ML-HSE gives Th3SiS8 (I4/m) an estimated minimum direct band gap with spin-orbit coupling of 2.95 eV.